Surrogate-model predictions

At the ML-predicted HSE06 level, the nearest-neighbour configuration of Na at a site normally held by In and Mg at a site normally held by In in bixbyite In2O3 shows a complex binding energy, Mg_In(0) + Na_In(+1) → Mg_In–Na_In(+1) of 1.26 eV.

According to estimated HSE06, Be on Ti's site next to C on O's site in rutile TiO2 has a binding energy (positive if they attract) (between neutral defects) of 5.06 eV.

According to estimated HSE06, substitutional Sr on the W site immediately neighbouring N occupying one Se site in 2H-WSe2 (P63/mmc) has a charge-conserving binding energy for N_Se(0) + Sr_W(+1) → N_Se–Sr_W(+1) of 0.94 eV.

At the surrogate HSE06 level, Sc on Al's site next to a vacancy of La in rhombohedral LaAlO3 shows a binding energy (positive if they attract) (Sc_Al(0) + v_La(+1) → Sc_Al–v_La(+1)) of 0.63 eV.